Estimates from a network trained on simulations for known or invented materials (not calculations).

Calculations on TmY (Fm-3m) with ML-r²SCAN+rVV10 yield a plasma frequency of 3.43 eV. Calculations on Zn<sub>6</sub>In<sub>5</sub>Sn (C2/m) with ML-r²SCAN yield a plasma frequency of 8.51 eV. With ML-r²SCAN, we obtain for Mn<sub>6</sub>RuRh (P4/mmm) a plasma frequency of 3.59 eV. Calculations on Ni<sub>3</sub>IrGa<sub>4</sub> (R3) with ML-r²SCAN yield a plasma frequency of 3.44 eV. With ML-r²SCAN, we obtain for CoNAs (P4/nmm) a plasma frequency of 3.61 eV. Calculations on SrYAs (P21/m) with ML-r²SCAN+rVV10 yield a plasma frequency of 1.78 eV. Calculations on Y<sub>8</sub>SiMg<sub>5</sub> (I-4) with ML-r²SCAN+rVV10 yield a plasma frequency of 1.46 eV. With ML-r²SCAN, we obtain for Sc2RuCu (P4/mmm) a plasma frequency of 5.23 eV. Calculations on V<sub>4</sub>GeTeSe<sub>7</sub> (Amm2) with ML-r²SCAN yield a plasma frequency of 1.03 eV. With ML-r²SCAN, we obtain for Pt5Ge2 (Ibam) a plasma frequency of 3.52 eV. Calculations on MnGa<sub>3</sub>Ni<sub>3</sub> (P-3) with ML-r²SCAN, from the Fermi surface yield a mean plasma energy ħω_p of 4.29 eV. With ML-r²SCAN, we obtain for CeFeGe<sub>2</sub> (Pnma) a plasma frequency of 1.47 eV. With ML-r²SCAN+rVV10, we obtain for Cu<sub>2</sub>Br<sub>3</sub>I (Pm) a plasma frequency of 1.88 eV. With ML-r²SCAN, we obtain for NdAl8NiPd3 (Cmm2) a plasma frequency of 4.41 eV. With ML-r²SCAN, we obtain for Sr<sub>2</sub>Zn<sub>2</sub>Ga (C2/c) a plasma frequency of 2.78 eV. Calculations on La<sub>8</sub>C<sub>5</sub> (C2/m) with ML-r²SCAN yield a plasma frequency of 1.76 eV. Calculations on CuPb2As3 (Cc) with ML-r²SCAN+rVV10 yield a plasma frequency of 1.45 eV. Calculations on Ni<sub>2</sub>Pt<sub>8</sub>B (Amm2) with ML-r²SCAN yield a plasma energy ħω_p (r2SCAN) of 4.28 eV. With ML-r²SCAN, we obtain for Al<sub>3</sub>VCo<sub>2</sub>OsPt<sub>4</sub> (P2/m) a plasma frequency of 3.35 eV. Calculations on BaFe2SiTe4 (I-42m) with ML-r²SCAN+rVV10 yield a plasma frequency of 0.64 eV. Calculations on Nb14V14FeCoW2 (P1) with ML-r²SCAN yield a plasma frequency of 3.44 eV. With ML-r²SCAN, we obtain for Y<sub>4</sub>AuSi<sub>3</sub> (Pmm2) a plasma frequency of 2.82 eV. With ML-r²SCAN, we obtain for SrPdAl (C2) a plasma frequency of 3.07 eV. With ML-r²SCAN, we obtain for Nb<sub>2</sub>Ga<sub>3</sub>Bi<sub>5</sub>O<sub>12</sub> (P-1) a plasma frequency of 3.90 eV.